Machine-learning estimates for materials that may not exist (not first-principles results)

crystal; symmetry; case; functional; remark; result
In4Ga8As9P3; P63/mmc; interstitial As, in the growth that favours it most; ML-r2SCAN+rVV10 with HSE06 band edges; further charges may be stable; defect formation energy at mid-gap 2.57 eV
ScAsO4; I41/amd; C on As's site; an ML model of the study of a defect (r2SCAN+rVV10, against HSE06's band edges); further charges may be stable; defect formation enthalpy at mid-gap EF under the growth conditions most favourable to the defect 1.45 eV
In3AlSb4; P-43m; Al on In's site, in the growth that favours it most; ML-r2SCAN+rVV10 with HSE06 band edges; further charges may be stable; defect formation energy at mid-gap -0.01 eV
Ag2GaAlTe4; I-4; Te vacancy, in the growth that favours it most; ML-r2SCAN+rVV10 with HSE06 band edges; further charges may be stable; defect formation energy at mid-gap 2.18 eV
YZnSb; F-43m; Zr_Sb, optimal growth conditions for forming the defect; ML-r2SCAN with HSE06 band edges; further charges may be stable; defect formation energy at mid-gap 2.23 eV
BaLaAuSeS2; Cmcm; Zr_La, optimal growth conditions for forming the defect; ML-r2SCAN+rVV10 with HSE06 band edges; further charges may be stable; defect formation energy at mid-gap 1.25 eV
potassium yttrium pyrophosphate (KYP2O7); P2_1/c; Vac_Y, optimal growth conditions for forming the defect; ML-r2SCAN with HSE06 band edges; further charges may be stable; defect formation energy at mid-gap 1.40 eV
Cd3Hg3TeRuS7; P-4m2; Cl on S's site, in the growth that favours it most; ML-r2SCAN with HSE06 band edges; further charges may be stable; defect formation energy at mid-gap 0.25 eV
Cs5Ge2TeS6; P-1; Vac_Ge, optimal growth conditions for forming the defect; ML-r2SCAN+rVV10 with HSE06 band edges; further charges may be stable; defect formation energy at mid-gap 1.12 eV
Rb3Zr2I7; Amm2; Ba_Rb, optimal growth conditions for forming the defect; ML-r2SCAN+rVV10 with HSE06 band edges; further charges may be stable; defect formation energy at mid-gap 0.32 eV
HgCd3Se4; Pmn21; N on Se's site; an ML model of the study of a defect (r2SCAN+rVV10, against HSE06's band edges); further charges may be stable; defect formation enthalpy at mid-gap EF under the growth conditions most favourable to the defect 4.01 eV
MgB2C2; P-31m; Bi_C, optimal growth conditions for forming the defect; ML-r2SCAN with HSE06 band edges; further charges may be stable; defect formation energy at mid-gap 6.32 eV
BiScS3; Pnma; interstitial As; an ML model of the study of a defect (r2SCAN+rVV10, against HSE06's band edges); further charges may be stable; defect formation enthalpy at mid-gap EF under the growth conditions most favourable to the defect 1.22 eV
lutetium orthovanadate (LuVO4); I4_1/a; N_O, optimal growth conditions for forming the defect; ML-r2SCAN with HSE06 band edges; further charges may be stable; defect formation energy at mid-gap 2.93 eV
magnesium metasilicate (MgSiO3); Cmcm; O_i, optimal growth conditions for forming the defect; ML-r2SCAN with HSE06 band edges; further charges may be stable; defect formation energy at mid-gap 3.96 eV
icosahedral boron arsenide (B6As); -; Ge_As, optimal growth conditions for forming the defect; ML-r2SCAN with HSE06 band edges; further charges may be stable; defect formation energy at mid-gap 0.18 eV
MgGa2SiN4; I-42m; Y on Mg's site, in the growth that favours it most; ML-r2SCAN with HSE06 band edges; further charges may be stable; defect formation energy at mid-gap 1.26 eV
silver chromium disulfide (AgCrS2); R3m; Ag_S; an ML model of the study of a defect (r2SCAN+rVV10, against HSE06's band edges); further charges may be stable; defect formation enthalpy at mid-gap EF under the growth conditions most favourable to the defect 2.03 eV
Cu3POSe3; Cm; Ni_Cu, optimal growth conditions for forming the defect; ML-r2SCAN with HSE06 band edges; further charges may be stable; defect formation energy at mid-gap 1.12 eV
In4SnTe7; Pc; In_Sn, optimal growth conditions for forming the defect; ML-r2SCAN with HSE06 band edges; further charges may be stable; defect formation energy at mid-gap 0.54 eV
Mg2Zn3HgTe6; P6_3/m; Vac_Mg, optimal growth conditions for forming the defect; ML-r2SCAN+rVV10 with HSE06 band edges; further charges may be stable; defect formation energy at mid-gap 0.79 eV
scandium(III) sulfide (Sc2S3); P-1; N_Sc, optimal growth conditions for forming the defect; ML-r2SCAN with HSE06 band edges; further charges may be stable; defect formation energy at mid-gap 3.56 eV
ordered Mg0.5Zn0.5Te; P-4m2; Ge_Te; an ML model of the study of a defect (r2SCAN+rVV10, against HSE06's band edges); further charges may be stable; defect formation enthalpy at mid-gap EF under the growth conditions most favourable to the defect 2.20 eV
PtS; P42/mmc; Cl on S's site, in the growth that favours it most; ML-r2SCAN with HSE06 band edges; further charges may be stable; defect formation energy at mid-gap 1.50 eV